| crystal | functional | remark | ΔVth [V] |
|---|---|---|---|
| amorphous SiO2/HfO2 with an oxide layer of 75% In and 25% U | ML-r²SCAN | a learned potential made the glass; this method failed a lab check; the HfO2 is largely crystalline | -0.113 |